Output of a DFT surrogate for possibly hypothetical materials (not calculations):

Within ML-r2SCAN+rVV10, amorphous As66Ca23P9Pt2 oxide (remark: a learned potential made the glass) is found to have a density of 3.9 g cm⁻³.
Si₂₇Ge₁₁Te₆₂ glass was studied in ML-r2SCAN with HSE06's shift (remark: a learned potential made the glass; this method failed a lab check), where its predicted Tauc bandgap E_g equals 1.0 eV.